Estimates, from a fitted model

Columns: ML-estimated Debye temperature [K]; ML-estimated thermal conductivity k [W/(m K)]; ML-estimated melting point [K]
Be3Al2Si6O17.2S0.8 [P6/mcc] 760, 8, 1870
SbPd3 210, 14, 1338
ErV3P3Br12 150, 1.1, 725
CrGe2W 400, 4.9, 1525
YSb6Rh6 [P6/mmm, no. 191] 300, 8, 1656
VSiNi2 [Fm-3m, no. 225] 320, 12, 1652
H5WBa3Br4O3 180, 1.1, 862
ReGe [P213, no. 198] 350, 11, 1872
Hf3InCN 370, 17, 2564
Ga20TeIr4 270, 5.8, 991
Rh2SnTa 270, 12, 1926
Hf5Pt3 190, 5.6, 2372
HfCu4Pd [F-43m, no. 216] 310, 20, 1463
HoRhSi3 370, 19, 1652
LuCuBS4 280, 1.8, 1251
LaPdSb 230, 1.8, 1637